{"formula": "TiRu (110)/Ba5Ta4O15 (0001) interface", "xc": "ML-r2SCAN+rVV10 with HSE06 band edges", "remark": "this method failed a lab check", "electron Schottky barrier [eV]": 0.32}
{"formula": "In1 O6 Sc1 Sr1 Ti1", "sg": "P2_1", "xc": "ML-r2SCAN", "predicted bandgap [eV]": 3.63}
{"formula": "SnFe3P2 (tin iron phosphide)", "sg": "C2/m", "xc": "ML-r2SCAN", "formation energy from the elements [eV/atom]": -0.17}
{"formula": "Al1 As1 Bi1 Ca1 Nd1 O9", "sg": "Cc", "xc": "ML-GW (G0W0@r2SCAN)", "remark": "4f levels left out", "predicted bandgap [eV]": 3.35}
{"formula": "SrV2O6 (strontium vanadium oxide)", "sg": "P4_2/mnm", "xc": "ML-r2SCAN+U", "formation energy from the elements [eV/atom]": -2.58}
{"formula": "Ta-W-Ir compound Ta6W5Ir", "sg": "Immm", "xc": "ML-r2SCAN", "Drude plasma frequency [eV]": 5.45}
{"formula": "Ge4 Mo7 Si12 V1", "sg": "P4/mmm", "xc": "ML-r2SCAN", "Drude plasma frequency [eV]": 2.52}
{"formula": "Pd4In3Sb", "sg": "P4/mmm", "xc": "ML-r2SCAN", "bulk elastic modulus [GPa]": 123}
{"formula": "Mo29P16Ti55 glass", "xc": "ML-r2SCAN", "remark": "a learned potential made the glass", "E_form [eV/atom]": -0.32}
{"formula": "BaCaCrF7 (barium calcium chromium fluoride)", "sg": "Cmc2_1", "xc": "ML-r2SCAN+U", "conduction-band effective mass [m₀]": 10.5}
{"formula": "monolayer titanium trisulfide/zirconium carbide (100) interface", "xc": "ML-r2SCAN+rVV10", "unrelaxed work of separation W_sep [J m-2]": 0.69}
{"formula": "amorphous Si74O26 oxynitride with 22% N", "xc": "ML-r2SCAN+rVV10", "remark": "a learned potential made the glass", "density (d) [g/cm3]": 2.51}
{"formula": "SnGe6Te4S9", "sg": "P21/c", "xc": "ML-r2SCAN", "electronic contribution to the dielectric constant from r2SCAN": 6.63}
{"formula": "C16H10Br2O3", "sg": "P-1", "xc": "ML-r2SCAN+rVV10", "effective mass of a hole (m*_h) [m₀]": 7.4}
{"formula": "Cs3V3O8 (cesium vanadium oxide)", "sg": "P-3m1", "xc": "ML-r2SCAN+U", "effective mass of a hole (m*_h) [m₀]": 6.6}
{"formula": "Os5GeC6", "sg": "C2/m", "case": "(31-1) surface", "xc": "ML-r2SCAN", "work function [eV]": 4.99}
{"formula": "NbCr2 contact on InAlAs2 (110)", "xc": "ML-r2SCAN", "interfacial energy [J m-2]": 0.83}
{"formula": "Mn1 O4 S1", "sg": "Pnma", "xc": "ML-r2SCAN+U", "remark": "without LO-TO splitting", "highest-frequency Γ mode without LO–TO splitting [1/cm]": 1237}
{"formula": "P63/mmc Re(0001) on C2/c SrGa4O7(100)", "xc": "ML-r2SCAN+rVV10 with HSE06 band edges", "remark": "this method failed a lab check", "electron Schottky barrier [eV]": 1.10}
{"formula": "B4 S7 Sn1", "sg": "Pmn2_1", "xc": "ML-r2SCAN+rVV10", "effective mass of a hole (m*_h) [m₀]": 1.10}
{"formula": "interface of sodium niobate with potassium tantalate on a (001) Ba0.5Ca0.5TiO3 substrate", "xc": "an ML model of a dielectric-dependent hybrid with spin–orbit coupling", "remark": "this method failed a lab check", "valence band step from KTaO3 to NaNbO3 [eV]": 0.15}
{"formula": "CsHfS3 (cesium hafnium sulfide)", "sg": "C2/c", "case": "As_S", "xc": "ML-HSE06", "remark": "further charges may be stable", "ε(+1/0) − E_v [eV]": 1.08}
{"formula": "Mg3InN3 (magnesium indium nitride)", "sg": "P2/m", "xc": "ML-r2SCAN", "bulk elastic modulus [GPa]": 116}
{"formula": "S1 Sb2 Te2", "sg": "R-3m", "case": "N_Te, in the growth that favours it most", "xc": "ML-r2SCAN+rVV10 with HSE06 band edges", "remark": "further charges may be stable", "defect formation energy with E_F halfway between the VBM and CBM [eV]": 2.54}
{"formula": "amorphous C46Si45B9 at 2.548 g/cm³", "xc": "ML-r2SCAN+rVV10", "remark": "a learned potential made the glass", "E_form [eV/atom]": 0.24}
{"formula": "Ag16SbGa7B8S32", "sg": "I-4", "xc": "ML-HSE06", "predicted bandgap [eV]": 1.86}
{"formula": "Y2NiSn2", "sg": "C2/m", "case": "(010) surface", "xc": "ML-r2SCAN", "surface energy per unit area [J m-2]": 1.30}
{"formula": "Sn0.54P0.38In0.08O2.15 glass", "xc": "ML-r2SCAN+rVV10", "remark": "a learned potential made the glass", "modulus of elasticity [GPa]": 81}
{"formula": "monolayer molybdenum disulfide/tungsten (100) interface", "xc": "ML-r2SCAN+rVV10", "unrelaxed work of separation W_sep [J m-2]": 2.83}
{"formula": "fcc Au", "case": "single aluminum impurity atom", "xc": "ML-r2SCAN", "solution energy E_sol (elemental solute reference) [eV]": -0.82}
{"formula": "Ir-Mo-Bi compound IrMo4Bi3", "sg": "Pmm2", "case": "(100) facet", "xc": "ML-r2SCAN", "work function [eV]": 4.18}
{"formula": "amorphous Nb2O5 on Ge7Sn", "xc": "ML-r2SCAN with hybrid band edges", "remark": "a learned potential made the glass; this method failed a lab check", "electron injection barrier [eV]": 1.35}